# Predictions of a model fitted to DFT (not first-principles results)

## BaO$_7$Rb$_2$U$_2$ [I4/mmm, tetragonal]
ML-r²SCAN results
maximum local spin magnetic moment μ$_{spin}$ within a sphere: 0.88 μ_B

## AlCMnSc$_2$ [P4/mmm, tetragonal]
ML-r²SCAN results
maximum local spin magnetic moment μ$_{spin}$ within a sphere: 2.93 μ_B

## Ba$_2$CaCuH$_{14}$Ni$_2$ [C2/c, monoclinic]
ML-r2SCAN+U results
maximum local spin magnetic moment μ$_{spin}$ within a sphere: 0.52 μ_B

## AuGdO$_3$ [R$\bar{3}$c, rhombohedral]
ML-r²SCAN results
maximum local spin magnetic moment μ$_{spin}$ within a sphere: 6.94 μ_B

## Ti₂MgCo [Fm3̄m]
ML-r²SCAN results
maximum local spin magnetic moment μ$_{spin}$ within a sphere: 1.21 μ_B

## Os₁₄V₂Ti₂CN [P4/mmm, No. 123]
ML-r²SCAN results
maximum local spin magnetic moment μ$_{spin}$ within a sphere: 0.47 μ_B

## Al$_2$Ir$_2$Li$_3$Ti [P$\bar{4}$m2, tetragonal]
ML-r²SCAN results
maximum local spin magnetic moment μ$_{spin}$ within a sphere: 0.52 μ_B

## MgNi$_4$S$_5$ [C222$_1$, orthorhombic]
ML-r2SCAN+rVV10 results
maximum local spin magnetic moment μ$_{spin}$ within a sphere: 1.11 μ_B

## FeTeU$_2$Y [Cm, monoclinic]
ML-r²SCAN results
maximum local spin magnetic moment μ$_{spin}$ within a sphere: 1.72 μ_B

## Br$_3$Cu$_{12}$F$_{18}$In$_2$O$_5$ [P$\bar{1}$, triclinic]
ML-r2SCAN+U results
maximum local spin magnetic moment μ$_{spin}$ within a sphere: 0.71 μ_B

## In$_9$Ir$_8$Mg$_3$Pd$_4$ [C2, monoclinic]
ML-r²SCAN results
maximum local spin magnetic moment μ$_{spin}$ within a sphere: 0.39 μ_B

## MnNaNpO$_7$Si [R3, rhombohedral]
ML-r2SCAN+U results
maximum local spin magnetic moment μ$_{spin}$ within a sphere: 3.06 μ_B

## Fe2Pd5Ni [I4/mmm]
ML-r²SCAN results
maximum local spin magnetic moment μ$_{spin}$ within a sphere: 3.49 μ_B

## CoCu$_3$Zr$_4$ [Pmm2, orthorhombic]
ML-r²SCAN results
maximum local spin magnetic moment μ$_{spin}$ within a sphere: 1.09 μ_B

## CrIr$_2$ [Pnma, orthorhombic]
ML-r²SCAN results
maximum local spin magnetic moment μ$_{spin}$ within a sphere: 2.09 μ_B

## CrTi2V3(PO4)6 [P1]
ML-r2SCAN+U results
maximum local spin magnetic moment μ$_{spin}$ within a sphere: 2.31 μ_B